Estimates from a network trained on simulations for known or invented materials

ML-r²SCAN run on Sc5In4Fe2Sn (#13) finished: estimated energy band gap = 0.00 eV
ML-r²SCAN run on MgRh3Si (#194) finished: estimated energy band gap = 0.00 eV
ML-r²SCAN run on Mg2Zn4Ga (Amm2) finished: estimated energy band gap = 0.00 eV
ML-r2SCAN+U run on TiIrO4 (#109) finished: estimated energy band gap = 0.00 eV
ML-r²SCAN run on Ag2ZnO2 (P2) finished: estimated energy band gap = 0.14 eV
ML-r2SCAN+rVV10 run on Sm2Li2W3O12(SO4) (#1) (remark: 4f levels left out) finished: estimated energy band gap = 4.14 eV
ML-r²SCAN run on Sr3Cu2 (#148) finished: estimated energy band gap = 0.00 eV
ML-r²SCAN run on MnCr3Ni6W2 (#24) finished: estimated energy band gap = 0.00 eV
ML-r2SCAN+rVV10 run on Th3AsN3 (#148) finished: estimated energy band gap = 0.75 eV
ML-r²SCAN run on Fe2BeSi (#225) finished: estimated energy band gap = 0.00 eV
ML-r2SCAN+rVV10 run on HoGaBr6 (#15) (remark: 4f levels left out) finished: estimated energy band gap = 3.54 eV
ML-r2SCAN+rVV10 run on Mg4Bi3 (#164) finished: estimated energy band gap = 0.00 eV
ML-r²SCAN run on Fe3CoAl (#166) finished: estimated energy band gap = 0.00 eV
ML-r²SCAN run on Sr8InSn2 (#12) finished: estimated energy band gap = 0.00 eV
ML-r²SCAN run on Ag8TcHf4O4(PO4)7 (#1) finished: estimated energy band gap = 1.24 eV
ML-r²SCAN run on SrMgRh (#129) finished: estimated energy band gap = 0.00 eV